Surrogate-model predictions:

According to ML-HSE, a C_Sb center in BaAgSb (barium silver antimonide) (P6_3/mmc, #194) (remark: further charges may be stable) has a (0/−) CTL above the VBM of 0.03 eV.

At the ML-r²SCAN+D3 level, the (120) surface of (PO)(BF4) (P212121) shows a specific surface energy of 0.07 J/m^2.